These calculated values have been blurred a little, so none is exact

According to approximate HSE, Nb on Hf's site next to Sc on Hf's site in monoclinic HfO2 (P21/c) has a binding energy Eb for Nb_Hf⁺ + Sc_Hf⁰ -> (Nb_Hf-Sc_Hf)⁺ (positive if bound) of 0.19 eV.